Properties predicted by machine learning for materials that may not exist

Formula & Space group & Case & Functional & Coherences' conductivity κ$_C$ as a percentage of total lattice thermal conductivity \\
\hline
NaBeP & P4/nmm & at 300 K & ML-r2SCAN & 2.2 \\